Neural-network predictions for real and hypothetical materials (not calculations).

With ML-r2SCAN, we obtain for HfW2O2Se4 (P-3m1) a shear modulus of 31.1 GPa. Calculations on the interface of Al0.125Ga0.875As0.25P0.75 with AlAs1−xPx (x = 0.9375) on a (001) GaP substrate with ML-HSE06 with spin–orbit coupling (remark: this method failed a lab check) yield a conduction band offset Ec(second layer) − Ec(first layer) of -0.55 eV.